# Values estimated by a neural network

With ML-evGW0, we obtain for Sr2BaAs2S6 (Cc) a predicted band gap of 3.9 eV.

With ML-HSE06, we obtain for Ti9GeAs8 (P-6m2) a predicted band gap of 0.0 eV.

Calculations on Cd4OHSe3V (P2_1/m) with ML-HSE06+D3 yield a predicted band gap of 0.7 eV.

With ML-HSE06, we obtain for Zn15C16MoAs48 (R3) a predicted band gap of 0.6 eV.

Calculations on Ba2H2Se2IBr (P63mc) with an ML model of an optimally tuned hybrid with spin-orbit coupling yield a predicted band gap of 5.4 eV.

Calculations on WAg5AsSe2S6 (P2) with ML-HSE06 yield a predicted band gap of 1.6 eV.

With ML-HSE06, we obtain for TlK3I4 (Im-3m) a predicted band gap of 3.7 eV.

With ML-HSE06, we obtain for Sn4Gd9La3Ge2Se6 (P4/mmm) a predicted band gap of 0.0 eV.

With ML-HSE06, we obtain for CaBa2F6 (I2_12_12_1) a predicted band gap of 8.8 eV.

With ML-HSE06, we obtain for TiAuSb (C222) a predicted band gap of 0.1 eV.

With ML-DD-r2SCANH with spin-orbit coupling, we obtain for CdCuLiGeS4 (Pna2_1) a predicted band gap of 2.7 eV.

Calculations on Sc4CaNa15O9F11 (Pm) with ML-DD-r2SCANH with spin-orbit coupling yield a predicted band gap of 6.4 eV.